All results below come from a machine-learned surrogate that estimates what the named method would give; none is a calculation or measurement. Some random noise has been added.

This section concerns W(110) deposited over phosphorus at 0.56 monolayer coverage on B-terminated Mo2B(001) (CuAl2 structure) (remark: not checked against measurements), whose work of separation (relaxed, with the impurity staying on whichever surface gives the lower energy) in estimated DFT (r2SCAN) is 1.6 J m-2.
If you need the relaxed separation energy per unit area for Ir(111) on Si3N4(0001) (α-silicon nitride structure) with boron impurities at 3.9e14 cm⁻² between them (remark: not checked against measurements), estimated DFT (r2SCAN) gives 2.50 J m-2.
Question: For the Au(001)/ReB2(10-10) (rhenium diboride structure) interface after the addition of oxygen impurities at 6.2e14 cm⁻² (remark: not checked against measurements), what is the work of adhesion (energy per area to part the interface into relaxed surfaces, leaving the impurity where the energy is lower) in estimated DFT (r2SCAN)? Answer: 1.0 J m-2.
Result for W(110) in contact with WSi2(110) (molybdenum disilicide structure) across an interface containing 8.5 atoms/nm² of fluorine (remark: not checked against measurements), estimated DFT (r2SCAN) level, relaxed film-substrate work of separation: 0.8 J m-2.
The interfacial work of separation (both surfaces relaxed, impurity retained by the one that binds it more strongly) for CuZn(110) on ZrN(001) (rock salt structure) with 2.1 atoms of chlorine per square nanometre trapped beneath the film (remark: not checked against measurements), according to estimated DFT (r2SCAN), is 0.55 J m-2.
Evaluating the work of separation after relaxation for a layer of Mo(110) on a substrate of Co-terminated CoSi(111) (FeSi structure) with nitrogen at a dose of 2.0e14 cm^-2 sandwiched between them (remark: this method has passed no lab check, and failed one on pairs that react) with estimated r2SCAN+rVV10 gives 4.09 J m-2.
Estimated r2SCAN+rVV10 work of separation for TaB(111) (CrB structure) covered first with 13.5 chlorine atoms per square nanometre and then with Al(111) (remark: this method has passed no lab check, and failed one on pairs that react): about 1.27 J m-2.
In estimated DFT (r2SCAN), the work of separation (relaxed, with the impurity staying on whichever surface gives the lower energy) associated with a layer of Nb(110) on a substrate of MgO(001) (rock salt structure) with carbon at a coverage of 2/3 ML sandwiched between them (remark: not checked against measurements) is about 0.52 J m-2.
With estimated r2SCAN+rVV10, the work of separation (relaxed separated slabs minus the joined interface, per unit area, with the impurity on its preferred side) for the Pt(111)/PtCoO2(01-12) (delafossite structure) junction incorporating fluorine at a coverage of 3/4 ML (remark: this method has passed no lab check, and failed one on pairs that react) is 2.0 J m-2.
Estimated r2SCAN+rVV10 predicts the work of separation (relaxed, with the impurity staying on whichever surface gives the lower energy) for the CuZn(110)/GaN(10-10) (wurtzite structure) boundary decorated with boron at a coverage of 0.38 ML (remark: this method failed its lab check) to be about 2.49 J m-2.
Our estimated DFT (r2SCAN) estimate of the separation energy per unit area (after relaxation, impurity kept on the side that minimizes the energy) for PdSi(011) (MnP structure) covered first with 0.38 ML of aluminum and then with Re(0001) (remark: not checked against measurements) is about 2.98 J m-2.
[estimated DFT (r2SCAN)] The relaxed work of separation (impurity left on the energetically preferred surface) for Au(111)/NbSi2(11-21) (C40 structure) with 4.3e14 atoms/cm² of fluorine between film and substrate (remark: not checked against measurements) is 1.0 J m-2.
In this work, the relaxed interfacial work of separation for Ag(111) on CaMoO4(112) (scheelite structure) with carbon at a dose of 8.1e14 cm^-2 between them (remark: not checked against measurements) at the estimated DFT (r2SCAN) level is 0.1 J m-2.
For the work of adhesion (energy per area to part the interface into relaxed surfaces, leaving the impurity where the energy is lower) for Sn(100) on SiO2(111) (α-cristobalite structure) with fluorine at a dose of 4.8e14 cm^-2 where the two meet (remark: this method failed a lab check: a work of adhesion's change between two substrates), the estimated r2SCAN+rVV10 value is 0.8 J m-2.
The entry for TiAl(101) on ZrO2-terminated BaZrO3(001) (cubic perovskite structure) with an amount of magnesium equivalent to 0.50 ML between them (remark: not checked against measurements) records the estimated DFT (r2SCAN) work of separation after relaxation as about 1.0 J m-2.
Our estimated DFT (r2SCAN) estimate of the work of separation (relaxed, with the impurity staying on whichever surface gives the lower energy) for Ag(111) on CoSi2(111) (fluorite structure) with carbon at 10.5 atoms per nm² where the two meet (remark: not checked against measurements) is 0.70 J m-2.
For ZrO2(001) (tetragonal zirconia structure) coated with In(101), with boron impurities at 4.8e14 cm⁻² at the boundary (remark: this method failed a lab check: a work of adhesion's change between two substrates), the estimated r2SCAN+rVV10 work of separation is 0.5 J m-2.
If estimated r2SCAN+rVV10 is used for Cu(111) in contact with MoO2(010) (tugarinovite structure) across an interface containing 1.4e15 atoms/cm² of oxygen (remark: this method has passed no lab check, and failed one on pairs that react), the resulting work of separation after relaxation is 2.18 J m-2.
